Estimates from a network trained on simulations for known or invented materials (not simulated directly)

Crystal  Space group  Case  Method  Remark  Result
Sr0.5Pb0.5TiO3/PbTiO3 on KTaO3(001)  -  -  an ML model of a dielectric-dependent hybrid + spin-orbit coupling  this method failed a lab check  ΔEc (PbTiO3 relative to Sr0.5Pb0.5TiO3) -0.11 eV
amorphous Co38Fe26Mo23Nb13  -  -  ML-r²SCAN  a learned potential made the glass; the modulus is about 15% above a fully relaxed glass's  elastic modulus (E) 155 GPa
SrY2O4  Cmcm  F on O's site, in the growth that favours it most  ML-r²SCAN with HSE06 band edges  further charges may be stable  formation energy for EF in the middle of the band gap -1.55 eV
a-Ir78Ti16W6  -  -  ML-r²SCAN  a learned potential made the glass  ρ 15.28 g/cc